Estimates, from a fitted model

For each compound: ML-estimated band gap [eV]; ML-estimated bulk modulus [GPa]; ML-estimated volume per atom [Å³ per atom]
Eu$_{1.96}$Er$_{0.04}$ZnGe$_2$S$_6$O: 2.35, 50, 23
Rb$_{0.5}$Cs$_{0.5}$GeI$_3$: 1.63, 13, 42
NdAgSe2: 1.65, 57, 25
K0.8Cs0.2F: 10.15, 30, 21
La$_2$Co$_2$Se$_{1.6}$Te$_{0.4}$O$_3$: 1.29, 80, 17.3
InCuS$_4$: 1.47, 61, 19.7
AlNiBO3F2: 4.60, 120, 9.5
Mg$_{0.24}$Mn$_{0.76}$SiN$_2$: 3.72, 190, 10.9
Cu$_3$Fe$_2$Ca$_3$SiS$_{10}$: 1.31, 61, 20
Cs2NaBiBr5.9I0.1: 2.57, 16, 37
BiAg$_6$KSe$_5$: 0.87, 41, 24
GaN0.9999C0.0001: 3.37, 210, 11.5
BAs0.9Sb0.1: 1.69, 140, 14.1
ZnMnC$_4$O$_4$: 3.97, 47, 15.7
AgLaCuTe3 (Pnma): 0.67, 42, 28
Pd$_3$K$_2$S$_4$: 1.61, 26, 23